{"compound": "Pm-3m KZnF3(100) on P3121 BeF2(10-11)", "method": "ML-r²SCAN+rVV10 with HSE06 band edges", "valence band offset ΔE_v (positive if lower in BeF2) [eV]": 3.1}
{"compound": "trigonal SiO2(10-10) covered by Mo5Ge3(101), coincidence cell 3", "method": "ML-r²SCAN+rVV10", "remark": "this method failed a lab check", "W_sep [J m⁻²]": 2.7}
{"compound": "WSnSc5S6", "space_group": "C2, no. 5", "system": "neutral V_W, W-rich", "method": "ML-r²SCAN+rVV10", "formation energy [eV]": -0.4}
{"compound": "Zn2CdMgSe4", "space_group": "I-42m, no. 121", "system": "V_Mg", "method": "ML-r²SCAN with HSE06 band edges", "remark": "further charges may be stable", "charge-state transition level (0/−) referenced to the VBM [eV]": 0.9}
{"compound": "BaCuK2Br6", "space_group": "I4/m, no. 87", "method": "ML-r²SCAN+U+rVV10", "formation energy [eV atom⁻¹]": -1.6}
{"compound": "In2BeGeP4", "space_group": "I-42m, no. 121", "system": "temperature: 300", "method": "ML-r²SCAN+rVV10", "average lattice thermal conductivity κ_L at room temperature without isotope scattering (Boltzmann transport equation, r2SCAN) [W m-1 K-1]": 31}
{"compound": "CuYSnTe2Se", "space_group": "Cmcm, no. 63", "method": "ML-r²SCAN and r²SCAN+rVV10", "electronic dielectric constant": 14}
{"compound": "amorphous hafnium silicon strontium zirconium oxide (Hf0.69Si0.13Sr0.12Zr0.06O1.88)", "method": "ML-r²SCAN+rVV10", "remark": "a learned potential made the glass", "ΔE_form [eV atom⁻¹]": -3.6}
{"compound": "AlAu2Sc", "space_group": "Fm-3m, no. 225", "method": "ML-r2SCAN", "plasma frequency [eV]": 6.3}
{"compound": "beta-W", "system": "dilute Nb impurity", "method": "ML-r2SCAN", "enthalpy of dissolution of the solute from its elemental form [eV]": 0.1}
{"compound": "CrTi15C13", "space_group": "R3m, no. 160", "method": "ML-PBEsol", "bulk modulus B_0 [GPa]": 216}
{"compound": "Na2GeSiS4(110) surface", "space_group": "Pmn2_1, no. 31", "method": "ML-r2SCAN", "VBM depth below vacuum [eV]": 4.8}
{"compound": "Y4Ti3N8", "space_group": "P43212", "method": "ML-r2SCAN", "formation energy [eV atom⁻¹]": -1.8}
{"compound": "Al2SiO5(001) covered by Ag(111)", "method": "ML-r²SCAN+rVV10", "remark": "this method failed a lab check", "W_sep [J m⁻²]": 0.7}
{"compound": "Sr3N", "space_group": "P63/mcm", "system": "(0001) surface", "method": "ML-r²SCAN+rVV10", "work function φ [eV]": 3.2}
{"compound": "Ru(0001) on La2SiO5(100) (X1 oxyorthosilicate structure)", "method": "ML-r²SCAN+rVV10 with HSE06 band edges", "n-type SBH [eV]": 2.8}
{"compound": "Ba3In2O6", "space_group": "I4/mmm", "system": "N on O's site", "method": "ML-HSE06", "remark": "further charges may be stable", "charge-state transition level (0/−) referenced to the VBM [eV]": 1.9}
{"compound": "PtCa6", "space_group": "Pnma, no. 62", "method": "ML-r2SCAN", "formation energy [eV atom⁻¹]": -0.4}
{"compound": "HfZr3TeS3", "space_group": "Cm", "method": "ML-r²SCAN+D4", "formation energy [eV atom⁻¹]": -1.5}
{"compound": "a-LaSiON (29.9 at.% La, 12.2 at.% Si, 35.3 at.% O and 22.6 at.% N)", "method": "ML-r2SCAN", "remark": "a learned potential made the glass", "energy of formation per atom [eV atom⁻¹]": -2.6}
{"compound": "ScAu2La2(061) surface", "space_group": "Cmmm, no. 65", "method": "ML-r²SCAN+rVV10", "surface formation energy [J m⁻²]": 1.1}
{"compound": "LaAsTe(101)/InGaSb2(112) [zincblende (110)] junction", "method": "ML-r²SCAN+rVV10 with HSE06 band edges", "valence band offset ΔE_v (positive if lower in InGaSb2) [eV]": -0.2}
{"compound": "Hf6O", "space_group": "P-31c", "system": "(0001) surface", "method": "ML-r2SCAN", "work function φ [eV]": 4.3}
{"compound": "Au3Ag3Al7BeEr(111) surface", "space_group": "P4/nbm, no. 125", "method": "ML-r2SCAN", "surface formation energy [J m⁻²]": 1.2}